1. Sr3Sn2VO9 (C2/m): ML-r2SCAN+U θD 570 K